Surrogate-model predictions

| Formula | Method | Remark | Work of separation W_sep [J/m2] |
|---|---|---|---|
| ZrSi(010) [Cmcm]/TaN(10-10) [P-6m2] interface | estimated r2SCAN+rVV10 | - | 1.7 |
| SrMg(110) [Pm-3m]/SrN6(011) [Fddd] interface | estimated r2SCAN+rVV10 | this method failed a lab check: work of separation | 0.8 |
| PtCoO2(0001) [R-3m]/Nb2Se3(10-1) [P21/m] interface | estimated r2SCAN+rVV10 | - | 2.8 |
| Hf3Al3C5(0001) [P63/mmc]/FeNi3(111) [Pm-3m] interface | estimated r2SCAN+rVV10 | - | 3.7 |